Estimates, from a fitted model

# ML-estimated Poisson's ratio; ML-estimated volume modulus [GPa]
Ti2Hf3Mg2N3 (No. 225) | 0.23 160
Mg2.99Y0.01Sb1.52Bi0.48 (No. 164) | 0.34 41
Ti3Nb2Ge3N2 | 0.25 180
Dy4AlBiS9 | 0.28 69
Dy2Cr2Si3Pb3O15 | 0.29 110
SrP6 | 0.24 33
Ti6MnSiC4 | 0.21 180
Ti4GaN3 | 0.22 220
ScAlTi2O7 | 0.31 160
Al0.57Ga2.43Fe | 0.23 100
Ag9As7Mn3Tb2 | 0.33 78
Al2Zn3Si3O12 (No. 230) | 0.29 180
AsH3 | 0.26 5.8
K0.03Na0.97F | 0.24 47
AlCe2Pt9 | 0.34 190
Yb3Si2 (No. 127) | 0.23 62
Mg3GeCl6O25 | 0.23 29
SrCo0.1Ni1.9As2 (No. 139) | 0.30 61